Task: estimate the ML-HSE06 hybrid DFT result for monoclinic MnLiBr4 (space group C2/c).
Answer: predicted band-gap energy 1.4 eV

Q: What does ML-r2SCAN meta-GGA give for tetragonal NiFeTb2C2 (space group P42/mcm)?
A: The electron-phonon resistivity at 300 K is 36 μΩ cm.

Q: What does ML-r2SCAN+rVV10 with HSE06 band edges give for Pd(111) on top of NaScO2(10-14) (remark: this method failed a lab check)?
A: The Φ_Bn is 3.1 eV.

Q: What does an ML model of a dielectric-dependent hybrid + spin-orbit coupling give for the interface of β-(AlxGa1−x)2O3 (x = 0.25) with β-Al0.75In0.5Ga0.75O3, coherently strained to (−201)-oriented β-Al1.5In0.25Ga0.25O3 (remark: this method failed a lab check)?
A: The ΔE_v (β-Al0.5Ga1.5O3 relative to β-Al0.75In0.5Ga0.75O3) is -0.4 eV.

Task: estimate the ML-r2SCAN meta-GGA result for monoclinic Al3Ni2La2 (space group C2/m).
Answer: shear modulus of elasticity 40 GPa

Task: estimate the ML-HSE06 hybrid DFT result for the (31-1) surface of monoclinic Co3ScO6 (space group C2/m) (from the bulk band edges).
Answer: ionization potential 7.0 eV

Task: estimate the ML-r2SCAN+rVV10 result for 80TiO2-20WO3 glass (mol%) (remark: a learned potential made the glass).
Answer: energy of formation ΔE_f -3.0 eV atom⁻¹

Task: estimate the ML-r2SCAN meta-GGA result for Pb on Ga2AsSb(001).
Answer: interfacial energy 0.5 J/m2

Q: What does ML-HSE06 + spin-orbit coupling give for the interface of InxAl1−xP (x = 0.625) with InxGa1−xP (x = 0.3125), coherently strained to (110)-oriented GaAs (remark: this method failed a lab check)?
A: The ΔE_v (In0.625Al0.375P relative to In0.3125Ga0.6875P) is -0.1 eV.

Q: What does ML-optB86b-vdW give for orthorhombic bismuth indate (space group Pnma)?
A: The predicted band-gap energy is 2.6 eV.

Task: estimate the ML-r2SCAN+rVV10 result for Ru and Se on each other's sites in hexagonal Ru3Se4 (space group P63/m) (charge: 0).
Answer: ΔE for site exchange of a nearby atom pair 4.3 eV

Q: What does ML-r2SCAN meta-GGA give for triclinic C16H16N2O4 (space group P-1)?
A: The optical permittivity ε_opt is 3.0.